Output of a DFT surrogate for known or invented materials (not simulated directly).

* trigonal InGeS₃ (No. 162): ML-r2SCAN bulk modulus 25.8 GPa
* Rh2Co5Ir13 (R3m): ML-r2SCAN bulk modulus 316 GPa